ML estimates for real and hypothetical materials:

We ran ML-DFT-r2SCAN on Ca2Pb3Si3O11 (#174) (temperature: 300) and found that its κ_L (avg., isotopically pure, 300 K, r2SCAN-BTE) is 0.82 W/(m K).

We ran an ML model of the study of a defect (r2SCAN, against HSE06's band edges) on interstitial Ge (Ge_i) in Sn3SiO8 (#71) (remark: further charges may be stable) and found that its ΔH_f of the defect at E_F = E_VBM + E_g/2 in its most favorable growth limit is -0.36 eV.

We ran ML-r2SCAN with HSE06 band edges on Ta on β-Ga2O3(-201) (remark: this method failed a lab check) and found that its n-SBH is -0.16 eV.

When intermetallic In3La3Ca2 (#71) is calculated with ML-DFT-r2SCAN, the estimated band gap E_g is 0.00 eV.

We ran ML-RPBE on the (001) face of CdBeO2 (cadmium beryllium oxide) (#113) and found that its O adsorption energy (RPBE) is 2.99 eV.

We ran ML-r2SCAN+rVV10 with HSE06 band edges on CaMg2As2 (10-11) with a magnesium iodide (0001) overlayer and found that its valence band discontinuity ΔE_v (positive if higher in MgI2) is -3.22 eV.

When CdZnGe2P4 (#82) is calculated with ML-r2SCAN+rVV10, the hole effective mass is 0.41 mₑ.

We ran ML-DFT-r2SCAN on Al5In3Ga2Sb10 (P1) and found that its κ_L (avg., isotopically pure, 300 K, r2SCAN-BTE) is 14.8 W/(m K).

When a-Si–Sc–O (21.7 at.% Si, 13.9 at.% Sc and 64.3 at.% O) is calculated with ML-DFT-r2SCAN (remark: a learned potential made the glass), the estimated bandgap with tail states is 4.31 eV.

We ran ML-DFT-HSE06 on interstitial H (H_i) in chalcopyrite-ordered InGaAs2 (remark: further charges may be stable) and found that its (+/0) level relative to the valence band maximum is 0.83 eV.

We ran ML-DFT-HSE06 on Na3K3In4O9 (sodium potassium indium oxide) (#160) and found that its static relative permittivity is 11.1.

When a TiW (110) [bcc (110)]/triclinic HZO (110) [baddeleyite (110)] Schottky contact is calculated with ML-r2SCAN+rVV10 with HSE06 band edges (remark: this method failed a lab check), the n-SBH is 1.00 eV.

We ran ML-DFT-r2SCAN on YMgInS4 (yttrium magnesium indium sulfide) (#74) (remark: without LO-TO splitting) and found that its ω_max(Γ) is 353 cm-1.

We ran ML-DFT-HSE06 on the (010) face of Ba2SrMoO6 (barium strontium molybdenum oxide) (#14) (from the bulk band edges) and found that its VBM depth below vacuum is 6.56 eV.

We ran ML-DFT-r2SCAN on fluorite-type RaF2 and found that its m_e* is 0.45 mₑ.

When silicon carbide (110) (F-43m) with a potassium nickel trifluoride (100) overlayer is calculated with ML-r2SCAN+rVV10 with HSE06 band edges, the valence band discontinuity ΔE_v (positive if higher in KNiF3) is -2.90 eV.